# Predictions of a model fitted to DFT (not simulated directly)

ML-r2SCAN+rVV10 shifted to the HSE06 gap run on monoclinic C6H16I2O2Pd (space group C2/c) finished: birefringence at 589 nm = 0.27
ML-r2SCAN shifted to the HSE06 gap run on monoclinic BaSrAgSbO5 (space group P21/m) finished: birefringence at 589 nm = 0.041
ML-r2SCAN shifted to the HSE06 gap run on monoclinic Ba6Sc2Sb3As3O24 (space group Pm) finished: birefringence at 589 nm = 0.0244
ML-r2SCAN shifted to the HSE06 gap run on monoclinic GaGeO2F (space group P21) finished: birefringence at 589 nm = 0.068
ML-r2SCAN+rVV10 shifted to the HSE06 gap run on monoclinic Ge11H11ClN2O4 (space group P21) finished: birefringence at 589 nm = 0.108
ML-r2SCAN+rVV10 shifted to the HSE06 gap run on ZnIn2Se4 (space group P-42m) finished: birefringence at 589 nm = 0.067
ML-r2SCAN shifted to the HSE06 gap + SOC run on monoclinic ThBr3Cl (space group C2/m) finished: birefringence at 589 nm = 0.116
ML-r2SCAN+rVV10 shifted to the HSE06 gap run on monoclinic Hg2TeBr3 (space group P21/c) finished: birefringence at 589 nm = 0.241
ML-r2SCAN+rVV10 shifted to the HSE06 gap run on (BrO2)SbF6 (space group P2/c) finished: birefringence at 589 nm = 0.27
ML-r2SCAN+rVV10 shifted to the HSE06 gap run on monoclinic Rb2SnAsH (space group P21/m) finished: birefringence at 589 nm = 1.09
ML-r2SCAN shifted to the HSE06 gap run on Sr3AlP3 (space group P21/c) finished: birefringence at 589 nm = 0.116
ML-r2SCAN+rVV10 shifted to the HSE06 gap run on tetragonal NaCaBrCl2 (space group P4/mmm) finished: birefringence at 589 nm = 0.0242
ML-r2SCAN shifted to the HSE06 gap run on orthorhombic strontium calcium platinum oxide SrCa2PtO5 (space group Immm) finished: birefringence at 589 nm = 0.183
ML-r2SCAN+U+rVV10 shifted to the HSE06 gap run on rhombohedral magnesium manganese iodide Mg3MnI8 (space group R-3m) finished: birefringence at 589 nm = 0.042
ML-r2SCAN shifted to the HSE06 gap run on monoclinic scandium gallium aluminum oxide ScGaAl2O6 (space group Cm) finished: birefringence at 589 nm = 0.046
ML-r2SCAN shifted to the HSE06 gap run on orthorhombic potassium uranium vanadium oxide KUVO6 (space group I212121) finished: birefringence at 589 nm = 0.064